HfIr3 on SiGe(001) / ML-r2SCAN with HSE06 band edges (remark: this method failed a lab check) / electron barrier: 0.7 eV
ZrNi2Si2 on InGaAs2(001) / ML-r2SCAN with HSE06 band edges (remark: this method failed a lab check) / electron barrier: 0.0 eV